Predictions of a model fitted to DFT for possibly hypothetical materials.

Calculations on non-crystalline Si<sub>0.71</sub>Sr<sub>0.29</sub>O<sub>x</sub>N<sub>y</sub> (N/(N+O) = 0.18) with ML-r²SCAN (remark: a learned potential made the glass) yield a formation energy of -2.68 eV/atom.